Estimated by a model fitted to DFT

| Compound | Method | Remark | Work of separation [J/m²] |
|---|---|---|---|
| P6/mmm ThIr5(0001) on P63mc BeO(0001)A | estimated r2SCAN+rVV10 | this method failed a lab check: work of separation | 1.93 |
| P-3m1 SrMg2Sb2(0001) on Fd-3m C(111) | estimated r2SCAN+rVV10 | - | 2.13 |
| C2/m Pt3Si(11-1) on P63/mmc WSe2(0001) | estimated r2SCAN+rVV10 | this method failed a lab check: work of separation | 1.06 |
| cubic aluminum arsenide (110) covered by rhombohedral barium titanate (11$\bar{2}$0) | estimated r2SCAN+rVV10 | - | 1.65 |